Surrogate-model predictions

orthorhombic Hf₃AlN(001) grown on orthorhombic Pd₂B(110) | surrogate r²SCAN+rVV10 | ideal work of separation 3.37 J/m^2
tetragonal CrO₂(110) grown on hexagonal Co(101̄0) | surrogate r²SCAN+rVV10 | ideal work of separation 1.8 J/m^2
tetragonal CuAlSe₂(110) grown on hexagonal CrSi₂(101̄0) | surrogate r²SCAN+rVV10 | ideal work of separation 1.46 J/m^2
Ca(001) on TiSi(001) (FeB structure) | surrogate r²SCAN+rVV10 (remark: this method has passed no lab check, and failed one on pairs that react) | ideal work of separation 1.81 J/m^2